Task: estimate the ML-DFT-HSE06 result for La7Mn4O12 (space group P21/c).
Answer: predicted bandgap 0.4 eV

Task: estimate the ML-DFT-HSE06 result for orthorhombic Sr2Cr2F10·H2O (space group Cmce, No. 64).
Answer: predicted bandgap 5.5 eV

Task: estimate the ML-DFT-HSE06 result for trigonal Mo3TeI4Cl3 (space group P3m1, No. 156).
Answer: predicted bandgap 2.0 eV

Q: What does ML-DFT-HSE06 give for hexagonal lanthanum indium bromide La5In3Br (space group P6_3/mcm, No. 193)?
A: The predicted bandgap is 0.0 eV.

Q: What does ML-HSEsol give for Cd2SnGeP4 (space group I-4)?
A: The predicted bandgap is 1.4 eV.

Task: estimate the ML-DFT-HSE06 result for monoclinic TiNi2Pd6 intermetallic (space group C2/m, No. 12).
Answer: predicted bandgap 0.0 eV

Task: estimate the ML-DFT-HSE06 result for triclinic zirconium titanium tungsten oxide Zr3Ti12WO32 (space group P1, No. 1).
Answer: predicted bandgap 1.3 eV

Task: estimate the ML-DFT-HSE06 result for orthorhombic calcium gold aluminum selenide Ca2AuAlSe5 (space group Cmc2_1, No. 36).
Answer: predicted bandgap 0.9 eV

Q: What does ML-DFT-HSE06 give for monoclinic barium manganese oxide Ba8Mn8O21 (space group C2, No. 5)?
A: The predicted bandgap is 2.8 eV.

Q: What does ML-DFT-HSE06 give for NaCa2La2F11 (space group I4/m)?
A: The predicted bandgap is 9.3 eV.

Q: What does ML-DFT-HSE06 give for CsK5H6 (space group C2/m)?
A: The predicted bandgap is 4.1 eV.

Q: What does ML-DFT-HSE06 give for orthorhombic rubidium rhenium nitride Rb2ReN3 (space group Cmcm, No. 63)?
A: The predicted bandgap is 1.6 eV.

Q: What does ML-DFT-HSE06 give for Sr8Gd2FeO11 (space group Pmmm)?
A: The predicted bandgap is 1.8 eV.

Q: What does ML-DFT-HSE06 give for cubic Ho2Ge2O7 (remark: 4f levels left out)?
A: The predicted bandgap is 5.3 eV.

Task: estimate the ML-HSE06 with spin-orbit coupling result for rhombohedral zinc zirconium oxide ZnZrO3 (space group R-3, No. 148).
Answer: predicted bandgap 5.6 eV

Task: estimate the ML-DFT-HSE06 result for cubic iron carbide FeC53 (space group F-43m, No. 216).
Answer: predicted bandgap 3.4 eV

Task: estimate the ML-DFT-HSE06 result for orthorhombic calcium cadmium arsenide Ca2CdAs2 (space group Pnma, No. 62).
Answer: predicted bandgap 1.3 eV

Q: What does ML-GW (G₀W₀@r2SCAN) give for monoclinic potassium tantalum oxide KTa3O8 (space group P2_1/m, No. 11)?
A: The predicted bandgap is 5.7 eV.

Task: estimate the ML-DFT-HSE06 result for tetragonal americium titanium fluoride AmTiF9 (space group I4_1/a, No. 88).
Answer: predicted bandgap 3.5 eV

Q: What does ML-DFT-HSE06 give for orthorhombic Zn6I2BrCl9 (space group Pmm2, No. 25)?
A: The predicted bandgap is 3.7 eV.

Q: What does ML-DFT-HSE06 give for trigonal LuYO4 (space group P3m1, No. 156)?
A: The predicted bandgap is 5.5 eV.

Task: estimate the ML-PBE0 result for Sr3La2Ag3GaF18 (space group P3).
Answer: predicted bandgap 5.8 eV

Q: What does ML-G0W0 with spin-orbit coupling give for monoclinic sodium gallium aluminum oxide Na2GaAlO4 (space group P2/m, No. 10)?
A: The predicted bandgap is 6.9 eV.

Task: estimate the ML-DFT-HSE06 result for tetragonal CdCu3SbS5 (space group P-4m2, No. 115).
Answer: predicted bandgap 0.2 eV